formula  symmetry  system  method  remark  result
Dy2O3(110) (Ia-3)/RbO(011) (Immm) heterojunction  -  -  ML-r2SCAN+rVV10 with HSE06 band edges  4f levels left out  ΔEv (Dy2O3 relative to RbO) -1.61 eV
Mg2Al4Ge5O18  Cccm  at 300 K  ML-r2SCAN  -  isotopically pure lattice thermal conductivity 7.2 W/(m·K)
K3Pt4Pb4  I-43m  (110) surface  ML-r2SCAN  -  r²SCAN adsorption energy of F -1.46 eV
KB5O7(OH)2·H2O  P2_1/c, #14  -  ML-r2SCAN+rVV10  -  average electron effective mass 0.60 m₀
Pd-Pt-Sc compound Pd4PtSc3  Immm, #71  -  ML-r2SCAN  -  predicted electronic band gap 0.00 eV
Hf6In2Mo2Pd2NO3  P4/nmm  -  ML-r2SCAN  -  predicted electronic band gap 0.00 eV
Dy5Ga3Fe2O15 (dysprosium gallium iron oxide)  P-1, #2  -  ML-r2SCAN  without LO-TO splitting  highest phonon wavenumber at q = 0 (without LO–TO splitting) 701 cm-1
CaTi0.75Ge0.25O3/PbTiO3 on YScO3(001)  -  -  an ML model of a dielectric-dependent hybrid with spin–orbit coupling  this method failed a lab check  ΔEc (PbTiO3 relative to CaTi0.75Ge0.25O3) -0.33 eV